Every entry in this file is a machine-learned estimate of what the listed functional would return, not a calculated or measured result. Some random noise has been added.

As for a complex of one vacancy and one N on adjoining lattice sites in diamond cubic Si with an extra vanadium atom between lattice sites attached, the interstitial trapping energy (energy before capture minus energy after, neutral charge states throughout) with estimated HSE comes out at about 3.82 eV.
Estimated HSE | the (In_Ge + Mnᵢ) complex in zinc-blende Si₀.₅Ge₀.₅ (ordered alloy) | binding energy for neutral pair from neutral constituents (energy released on pairing) | 1.4 eV
Estimated HSE predicts the binding energy (positive if they attract) (between neutral defects) for the antimony-manganese pair (Sb_As–Mn_i) in CuAu-type InGaAs2 (alloy with ordered site occupancy) to be about 0.21 eV.
The entry for a defect pair of Sb incorporated on the C sublattice and interstitial O in 4H-SiC records the estimated HSE association energy (neutral pair from neutral constituents, positive means attraction) as about 2.1 eV.
For reference, the estimated HSE binding energy (positive if they attract) (between neutral defects) for a complex of an Ag interstitial defect and Ge-site Y (Ag_i–Y_Ge) in zinc-blende Si0.5Ge0.5 (F-43m, no. 216, long-range-ordered alloy) is 2.8 eV.
Next is the Fe_i defect sitting between the ZrSi film and the Si(110) surface (remark: an idealized interface), where estimated r²SCAN puts the dopant segregation energy at -3.1 eV.
Applied to a nearest-neighbor H(Si)–Ta(i) pair in zincblende Si0.5Ge0.5 (chemically ordered alloy), estimated HSE gives the pairing energy for neutral defects (positive means attraction) as 2.2 eV.
If estimated HSE is used for interstitial Au next to interstitial Ni in zinc-blende SiGe (F-43m, an ordered alloy), the resulting pair binding energy (neutral defects, > 0 is attractive) is about 0.9 eV.
